Estimates for ideal, clean interfaces

Task: estimate the ML-predicted r²SCAN+rVV10 result for Fm-3m Ag(111) on P63mc CuI(0001)B (remark: this method failed a lab check: work of separation).
Answer: interfacial work of separation 0.37 J/m2

Q: What does ML-predicted r²SCAN+rVV10 give for the tetragonal TiH₂(101)/TiO₂(101) [I4₁/amd] interface (remark: this method failed a lab check: work of separation)?
A: The interfacial work of separation is 1.17 J/m2.

Task: estimate the ML-predicted r²SCAN+rVV10 result for the tetragonal NbAs(103)/rhombohedral NdAlO₃(101̄4) interface (remark: this method failed a lab check: work of separation).
Answer: interfacial work of separation 1.05 J/m2

Q: What does ML-predicted r²SCAN+rVV10 give for the cubic LuRh₂(111)/rhombohedral Fe₂O₃(0001) interface (remark: this method failed a lab check: work of separation)?
A: The interfacial work of separation is 4.46 J/m2.

Task: estimate the ML-predicted r²SCAN+rVV10 result for the cubic Mo₃Ge(100)/orthorhombic Ta₅B₆(010) interface.
Answer: interfacial work of separation 4.25 J/m2

Q: What does ML-predicted r²SCAN+rVV10 give for the tetragonal RbAgO(110)/tetragonal PrOCl(001) interface?
A: The interfacial work of separation is 0.29 J/m2.

Task: estimate the ML-predicted r²SCAN+rVV10 result for the tetragonal Y₂BiO₂(103)/cubic GaAs(110) interface (remark: this method failed a lab check: work of separation).
Answer: interfacial work of separation 0.75 J/m2

Task: estimate the ML-predicted r²SCAN+rVV10 result for the bcc Li(110)/perovskite GdGaO₃(110) interface (remark: this method failed a lab check: work of separation).
Answer: interfacial work of separation 1.91 J/m2

Q: What does ML-predicted r²SCAN+rVV10 give for Pbam Ru5Si3(010) on R-3m RbHoS2(0001) (remark: this method failed a lab check: work of separation)?
A: The interfacial work of separation is 0.42 J/m2.

Task: estimate the ML-predicted r²SCAN+rVV10 result for the tetragonal Nb₃Si(100)/β-Ta₂N(101̄0) interface.
Answer: interfacial work of separation 5.09 J/m2

Q: What does ML-predicted r²SCAN+rVV10 give for I4/mcm Zr2Si(101) on P63/mmc Mg(10-10)?
A: The interfacial work of separation is 1.95 J/m2.

Q: What does ML-predicted r²SCAN+rVV10 give for Pd(111) deposited on YF₃(001) (β-YF3 structure) (remark: this method failed a lab check: a work of adhesion's change between two substrates)?
A: The interfacial work of separation is 0.72 J/m2.

Q: What does ML-predicted r²SCAN+rVV10 give for the cubic LaMg(100)/hexagonal NbN(101̄2) interface?
A: The interfacial work of separation is 3.22 J/m2.

Q: What does ML-predicted r²SCAN+rVV10 give for the cubic ErSb(100)/tetragonal InGaP₂(100) [zincblende (110)] interface (remark: this method failed a lab check: work of separation)?
A: The interfacial work of separation is 0.8 J/m2.

Q: What does ML-predicted r²SCAN+rVV10 give for Fm-3m GeTe(110) on P42/nmc HfO2(001)?
A: The interfacial work of separation is 0.36 J/m2.

Q: What does ML-predicted r²SCAN+rVV10 give for the orthorhombic Ir₂Si(001)/rhombohedral NiS(112̄0) interface?
A: The interfacial work of separation is 2.31 J/m2.

Task: estimate the ML-predicted r²SCAN+rVV10 result for the cubic Co₂MnSi(110)/fcc Rh(110) interface.
Answer: interfacial work of separation 4.71 J/m2

Q: What does ML-predicted r²SCAN+rVV10 give for the rhombohedral B₁₃C₂(0001)/fcc Au(111) interface?
A: The interfacial work of separation is 2.67 J/m2.

Task: estimate the ML-predicted r²SCAN+rVV10 result for the cubic LaPd₃(111)/cubic InP(110) interface (remark: this method failed a lab check: work of separation).
Answer: interfacial work of separation 1.65 J/m2

Task: estimate the ML-predicted r²SCAN+rVV10 result for Cmce CoGe2(110) on I41/amd Sn(100).
Answer: interfacial work of separation 2.02 J/m2

Task: estimate the ML-predicted r²SCAN+rVV10 result for Fm-3m CoSi2(111) on I4/mmm TiAl3(112).
Answer: interfacial work of separation 2.8 J/m2

Q: What does ML-predicted r²SCAN+rVV10 give for the cubic LaNi₂(100)/tetragonal TiGa₃(001) interface?
A: The interfacial work of separation is 3.15 J/m2.

Q: What does ML-predicted r²SCAN+rVV10 give for P63/mmc Ho(0001) on Pm-3n Nb3Te(111)?
A: The interfacial work of separation is 3.15 J/m2.

Task: estimate the ML-predicted r²SCAN+rVV10 result for the β-Mo₂N(101)/rhombohedral BaTiF₆(112̄0) interface (remark: this method failed a lab check: work of separation).
Answer: interfacial work of separation 0.98 J/m2

Task: estimate the ML-predicted r²SCAN+rVV10 result for Imma SiB3(110) on Pnma LaScO3(001).
Answer: interfacial work of separation 2.16 J/m2

Q: What does ML-predicted r²SCAN+rVV10 give for Y(0001) deposited on MoN(0001) (δ-MoN structure) (remark: this method has passed no lab check, and failed one on pairs that react)?
A: The interfacial work of separation is 4.48 J/m2.

Q: What does ML-predicted r²SCAN+rVV10 give for the cubic ScAl₃(100)/TaN(101̄0) [P6̄m2] interface?
A: The interfacial work of separation is 3 J/m2.

Task: estimate the ML-predicted r²SCAN+rVV10 result for the fcc Al(100)/cubic BaO(100) interface (remark: this method failed a lab check: work of separation).
Answer: interfacial work of separation 1.01 J/m2

Task: estimate the ML-predicted r²SCAN+rVV10 result for P-3m1 Ti2O(01-11) on Pmc21 AlGaN2(100) [wurtzite (11-20)] (remark: this method failed a lab check: work of separation).
Answer: interfacial work of separation 2.55 J/m2

Task: estimate the ML-predicted r²SCAN+rVV10 result for the δ-NbN(100)/cubic PtSn₂(111) interface.
Answer: interfacial work of separation 1.22 J/m2

Q: What does ML-predicted r²SCAN+rVV10 give for the trigonal La₂O₃(0001)/rhombohedral KLuS₂(0001) interface?
A: The interfacial work of separation is 0.29 J/m2.

Task: estimate the ML-predicted r²SCAN+rVV10 result for the hexagonal Be(0001)/orthorhombic LaInO₃(001) interface (remark: this method failed a lab check: work of separation).
Answer: interfacial work of separation 2.13 J/m2